compound & symmetry & functional & resistivity–mean free path product (ρλ) [×10⁻¹⁶ Ω m²] \\
\hline
La8Cr8FeNi7P16 & Cm & ML-DFT-r2SCAN & 60.5 \\
tetragonal In2 Se1 Sr5 & I4/mcm & ML-DFT-r2SCAN & 48.0 \\
V3CrB4 & Pmm2 & ML-DFT-r2SCAN & 12.4 \\
orthorhombic Ge4 Pt1 Y1 & Cmcm & ML-DFT-r2SCAN & 18.3 \\
monoclinic Hf2 Nb3 Si4 & P2$_1$/c & ML-DFT-r2SCAN & 21.9 \\
tetragonal Al1 B2 Os5 Zr2 & P4/mbm & ML-DFT-r2SCAN & 16.3 \\
rhombohedral Ge8 In3 Si1 Te4 & R$\bar{3}$m & ML-r2SCAN+rVV10 & 32.8 \\
monoclinic Au1 Mn2 N1 & P2$_1$/m & ML-DFT-r2SCAN & 25.1 \\
YZr3Al2 & P1 & ML-DFT-r2SCAN & 31.6 \\
Cr4C3N & R-3m & ML-DFT-r2SCAN & 17.3 \\
Nb2Al7Ag6O15 & P-31m & ML-DFT-r2SCAN & 51.0 \\
tetragonal Al1 Ba2 Y1 Zn1 & I$\bar{4}$m2 & ML-DFT-r2SCAN & 30.0 \\
orthorhombic Ca2 Ge5 Pd4 & Fmmm & ML-DFT-r2SCAN & 19.4 \\
monoclinic La3 Mg1 Ni5 Zn9 & C2/m & ML-DFT-r2SCAN & 18.3 \\
trigonal Bi2 Nb1 Ti1 & P$\bar{3}$m1 & ML-DFT-r2SCAN & 23.1 \\
orthorhombic Ag2 Co8 P1 & Immm & ML-DFT-r2SCAN & 13.3 \\
orthorhombic As6 Cu3 Hf10 Sb1 & Ama2 & ML-DFT-r2SCAN & 25.6 \\
rhombohedral Mg3 Mn4 & R$\bar{3}$m & ML-DFT-r2SCAN & 23.5 \\
Ca2Y5P3N2 & Pc & ML-DFT-r2SCAN & 47.5 \\
La3Ru4Al4 & I-43m & ML-DFT-r2SCAN & 22.7 \\
trigonal Ge1 Rh5 Zr1 & P$\bar{3}$m1 & ML-DFT-r2SCAN & 11.3 \\
trigonal C2 Ga1 Hf3 & P$\bar{3}$m1 & ML-DFT-r2SCAN & 22.4 \\
tetragonal Mg8 Si1 & I4/mmm & ML-DFT-r2SCAN & 11.9 \\
monoclinic ordered Sb$_{0.5}$P$_{0.5}$Co & P2$_1$/m & ML-DFT-r2SCAN & 19.1 \\